Machine-learning estimates, not calculations

ZnTe, mobile interstitial Ta carrying total charge +2, zinc-blende / estimated r2SCAN / energy barrier for diffusion (excluding formation): 1.54 eV
ZnSe, Pt interstitial in the 0 charge state, zinc-blende / estimated r2SCAN / migration energy: 0.72 eV
tetragonal ZrO2, Fe(i) carrying total charge 0 / ML-predicted r2SCAN / long-range migration barrier: 1.6 eV
InP (F-43m), Zr interstitial with charge +2, zinc-blende / ML-r2SCAN / migration barrier: 1.44 eV